Approximate values: calculated results with some random noise added.

For the three-dimensional migration energy for Pt migration by the interstitial mechanism in TiO2 (I41/amd, anatase, charge +2), the approximate r²SCAN value is about 1.66 eV.
The approximate HSE data give the three-dimensional migration energy for interstitial Mg (Mg_{i}) diffusion in gallium(III) nitride (GaN) (2+ charge state) as 2.2 eV.
Approximate r²SCAN barrier to migration along the (0 0 1) plane for Mn migration by the interstitial mechanism in WSe2 (P63/mmc, bulk 2H, charge +2, unpaired electrons: 5): about 0.59 eV.
For V_{Ti}-mediated Ge_{Ti} diffusion in titania (TiO2) (I41/amd, anatase, 4- charge state) (remark: The r2SCAN search in 96 sites also met a path whose top is at only about 2.0 eV), approximate r²SCAN gives the barrier to migration along the (1 0 -1) plane as 1.96 eV.
This section concerns interstitial Cl (Cl_{i}) diffusion in titania (TiO2) (I41/amd, anatase, 1- charge state), whose barrier to migration along the (0 0 1) plane in approximate r²SCAN is 1.03 eV.
The approximate r²SCAN number for the three-dimensional migration energy of Hf migration by the vacancy mechanism in Sc2O3 (Ia-3, bixbyite, on Sc's site, paired with a vacancy of Sc, charge -2) is 3.6 eV.
With approximate r²SCAN, the barrier to migration along the (0 0 1) plane for interstitial Pt (Pt_{i}) diffusion in molybdenum(IV) sulfide (MoS2) (P63/mmc, bulk 2H, neutral charge state) (remark: r2SCAN's barrier changed by -0.10 eV from the smaller supercell to the larger, so it may not be converged in the cell's size) is about 1.36 eV.
Modelling interstitial Zn (Zn_{i}) diffusion in yttrium oxyfluoride (YOF) (R-3m, rhombohedral, 2+ charge state) with approximate HSE, one finds that the barrier to migration along the (0 0 1) plane is 3.03 eV.
For the three-dimensional migration energy of V_{Sn}-mediated Ge_{Sn} diffusion in stannic oxide (SnO2) (P42/mnm, rutile, 4- charge state) (remark: r2SCAN's barrier changed by -0.31 eV from the smaller supercell to the larger, so it may not be converged in the cell's size), approximate HSE yields 2.86 eV.
Method: approximate HSE; property: barrier to migration along the (0 0 1) plane; structure: He migration by the interstitial mechanism in WS2 (P63/mmc, bulk 2H, charge 0); value: 1.2 eV.
As for interstitial Cr (Cr_{i}) diffusion in calcium fluoride (CaF2) (Fm-3m, fluorite-type, 3+ charge state, unpaired electrons: 3), the three-dimensional migration energy with approximate r²SCAN comes out at 2.4 eV.
[approximate HSE] The three-dimensional migration energy for interstitial Ru (Ru_{i}) diffusion in yttrium aluminum garnet (Y3Al5O12) (Ia-3d, garnet, 4+ charge state, unpaired electrons: 2) (remark: In r2SCAN a form with the displaced host atom further from the guest, or the host further rearranged, lies up to 0.2 eV below the lowest compact form) is 1.5 eV.
If approximate r²SCAN is used for interstitial Zn (Zn_{i}) diffusion in silicon carbide (SiC) (P63mc, 4H, 2+ charge state), the resulting barrier to migration along the (0 0 1) plane is about 2.2 eV.
Note that the approximate HSE energy barrier for migration along [0 0 1] for Ni migration by the interstitial mechanism in SnO2 (P42/mnm, rutile, charge +2, unpaired electrons: 2) (remark: By the program's test, r2SCAN's top is a crossing of two electronic states, and not a smooth saddle) is about 0.9 eV.
When Zr migration by the vacancy mechanism in HfO2 (Pca21, polar orthorhombic, on Hf's site, paired with a vacancy of Hf, charge -4) (remark: The r2SCAN search in 96 sites also met a path whose top is at only about 2.3 eV) is treated with approximate HSE, the barrier to migration along the (0 1 0) plane is 2.73 eV.
For the barrier to migration along the (0 0 1) plane of In migration by the interstitial mechanism in WSe2 (P63/mmc, bulk 2H, charge +1) (remark: r2SCAN's barrier changed by -0.24 eV from the smaller supercell to the larger, so it may not be converged in the cell's size), approximate r²SCAN yields about 1.1 eV.
